{"compound": "Hf5 K3 Rb2 S20 Y5", "space_group": "Pmma, no. 51", "method": "ML-r²SCAN", "stabilisation energy of the electron polaron [meV]": 83}
{"compound": "Be1 Ge2 Ni1 P4", "space_group": "I-4, no. 82", "method": "ML-r²SCAN", "stabilisation energy of the electron polaron [meV]": 5}
{"compound": "Ba3 Ca1 Ge1 N4", "space_group": "Pnna, no. 52", "method": "ML-r²SCAN", "stabilisation energy of the electron polaron [meV]": 67}
{"compound": "Ag1 Ba14 P8 Sb1", "space_group": "Pca21, no. 29", "method": "ML-r²SCAN+rVV10 and r²SCAN", "stabilisation energy of the electron polaron [meV]": 31}